Estimates from a network trained on simulations (not first-principles results):

[ML-r²SCAN] Tb3Rh3Ga8 (Immm): reflectance at 650 nm = 53.1 %
[ML-r²SCAN] HfPbSb (hafnium lead antimonide) (P4/nmm): reflectance at 650 nm = 48.5 %
[ML-r²SCAN] RhAuSb4 (rhodium gold antimonide) (P21/c): reflectance at 650 nm = 61.1 %
[ML-r²SCAN] Zr3IrGa3 (Cmcm): reflectance at 650 nm = 53.4 %
[ML-r²SCAN] In6Ga5Si (Cmcm): reflectance at 650 nm = 85.3 %
[ML-r²SCAN] ZrScSi4Pt10 (Immm): reflectance at 650 nm = 53.6 %
[ML-r²SCAN+rVV10] TbP (P4/mbm): reflectance at 650 nm = 36.0 %
[ML-r²SCAN] HgNiP (Pnma): reflectance at 650 nm = 49.1 %